Calculated results with some random noise added

Within approximate HSE06 hybrid DFT, the Hf_Al-Si_Al complex in θ-aluminium oxide [#12] is found to have a (2+/0) CTL above the VBM of 4.91 eV.